Surrogate-model predictions (not calculations).

According to ML-DFT (r2SCAN), one copper and one nickel atom with their lattice sites swapped in tetragonal AlNiCu2 (space group No. 99) (charge: 0) has an energy cost of swapping two nearby atoms of 0.00 eV. According to ML-DFT (r2SCAN), one gallium and one bismuth atom with their lattice sites swapped in triclinic Bi4Ga3ScO12 (space group No. 2) (charge: 0) has an energy cost of swapping two nearby atoms of 2.41 eV.